Throughout this document, values are a machine-learned model's estimates of what the named functional would produce, not calculations or measurements. Some random noise has been added.

As for a single Ta interstitial and P substituting for Ge in adjacent positions in the quartz-type GeO2 lattice, the pair dissociation energy (energy needed to split the neutral pair into isolated neutral defects) with surrogate HSE06 comes out at about 0.2 eV.
In the case of substitutional B on the Si site and Na substituting for Si on neighbouring sites in SiGe, ordered as zinc blende (the real alloy is random) (remark: all defects neutral), the pair binding energy from surrogate HSE06 is 0.68 eV.
The table lists the surrogate HSE06 neutral-pair binding energy (positive when the pair is more stable than its separate neutral parts) for one Li atom in an interstitial position directly beside the Co_Ge substitutional defect in SiGe, ordered as zinc blende (the real alloy is random) as 1.5 eV.
For BAs (F-43m) in which an empty B lattice site has captured an extra Cu atom between lattice sites, the pairing energy (isolated neutral defects minus neutral pair, positive if bound) at the surrogate HSE06 level of theory is 4.14 eV.
For a system consisting of Pd at an interstitial site at the interface of SiGe(001) with an overlayer of Au (remark: an idealized interface), the surrogate r2SCAN segregation energy (dopant energy at the best interface site minus that inside the semiconductor) is -1.1 eV.
The surrogate r2SCAN+rVV10 data give the work of separation after relaxation for the interface between Sn(100) and Mo5Si3(101) (W5Si3 structure) containing F at a dose of 1.9e14 cm^-2 (remark: this method has passed no lab check, and failed one on pairs that react) as 1.66 J/m2.
This section concerns a defect pair in silicon with Mn on the Si sublattice next to one F atom in an interstitial position, whose pair stabilization energy (energy saved by combining two neutral defects into a neutral complex) in surrogate HSE06 is 0.9 eV.
The surrogate HSE06 number for the pairing energy (isolated neutral defects minus neutral pair, positive if bound) of the first-neighbour pair formed by S on the O sublattice and one Te atom in place of a host O atom in rutile GeO2 is about 0.1 eV.
Going by surrogate r2SCAN, the solute segregation energy (energy with the dopant at its preferred interface site less that with it in the semiconductor) for the N-on-Si substitution at the interface between Cu and Si(111) (remark: an idealized interface) should be -1.6 eV.
The surrogate r2SCAN segregation energy (negative when the best interface site is more stable than a site inside the semiconductor) for substitutional As at the interface between PdIn and Ge(001) (remark: an idealized interface) is -0.71 eV.
Entry for an interstitial N atom added to a vacancy with four Sb on neighbouring lattice sites in Ge: surrogate HSE06 incremental binding energy (separate cluster and interstitial minus the combined complex, all neutral) = 0.86 eV.
